# A fitted model's guesses for real and hypothetical materials

compound & symmetry & functional & electron effective mass m* [m0] \\
\hline
CuMgGe$_{2}$O$_{6}$ & C2/c & ML-r²SCAN+U & 11.7 \\
dysprosium silver telluride (DyAg3Te3) & R-3, No. 148 & ML-r²SCAN+rVV10, without spin-orbit coupling, over all directions & 0.277 \\
LiCuMgSnS$_{4}$ & Pc & ML-r2SCAN & 0.33 \\
Cs$_{6}$Te$_{2}$S & Immm & ML-r²SCAN+rVV10 & 0.38 \\